Machine-learning estimates, not calculations

Ca3GeO(110) (Imma) covered by InSe(0001) (R3m) by surrogate r2SCAN+rVV10 → work of separation 0.72 J/m2
P-62m TaN(11-20) on I41/amd ZrSiO4(110) by surrogate r2SCAN+rVV10 (remark: this method failed a lab check: work of separation) → work of separation 1.18 J/m2
Cu(111) (Fm-3m) covered by NdCd(111) (Pm-3m) by surrogate r2SCAN+rVV10 → work of separation 2.33 J/m2
CaNb2O4(010) (Pbcm) covered by Mo(110) (Im-3m) by surrogate r2SCAN+rVV10 (remark: this method failed a lab check: work of separation) → work of separation 1.37 J/m2
InGaP2(112) (P-4m2) [zincblende (110)] covered by Cu3NbS4(110) (P-43m) by surrogate r2SCAN+rVV10 → work of separation 0.89 J/m2
I4/m Ti4O5(101) on P63/mmc Hf2S(0001) by surrogate r2SCAN+rVV10 → work of separation 3.29 J/m2
B-ended MgB2(0001) (aluminium diboride type)–Fe(110) interface by surrogate r2SCAN+rVV10 (remark: this method has passed no lab check, and failed one on pairs that react) → work of separation 5.51 J/m2
Pt(111) (Fm-3m) covered by Cu6Sn5(001) (C2/c) by surrogate r2SCAN+rVV10 → work of separation 3.17 J/m2